{"compound": "amorphous indium zinc oxide (Zn/(In+Zn) = 0.45)", "method": "ML-r²SCAN+rVV10", "remark": "a learned potential made the glass", "Young's modulus E [GPa]": 103}
{"compound": "amorphous Si-H-C (44 at.% H and 3 at.% C, balance Si, 2.089 g/cm3)", "method": "ML-r²SCAN+rVV10", "remark": "a learned potential made the glass", "Young's modulus E [GPa]": 77}
{"compound": "amorphous La43B35N12Ti10 oxynitride with 72% N", "method": "ML-r²SCAN+rVV10", "remark": "a learned potential made the glass", "Young's modulus E [GPa]": 83}
{"compound": "amorphous silicon-carbon (28 at.% Si and 72 at.% C, 3.112 g/cm3)", "method": "ML-r²SCAN+rVV10", "remark": "a learned potential made the glass", "Young's modulus E [GPa]": 372}
{"compound": "a-C0.62H0.23Fe0.15 (2.007 g/cm3)", "method": "ML-r²SCAN+rVV10", "remark": "a learned potential made the glass", "Young's modulus E [GPa]": 159}
{"compound": "amorphous Si75B22Co3 oxynitride with 55% N", "method": "ML-r²SCAN+rVV10", "remark": "a learned potential made the glass", "Young's modulus E [GPa]": 151}
{"compound": "Fe0.66Nb0.25W0.09 metallic glass", "method": "ML-r²SCAN", "remark": "a learned potential made the glass; the modulus is about 15% above a fully relaxed glass's", "Young's modulus E [GPa]": 143}
{"compound": "amorphous Hf73W19La5Ta3 oxide", "method": "ML-r²SCAN+rVV10", "remark": "a learned potential made the glass", "Young's modulus E [GPa]": 107}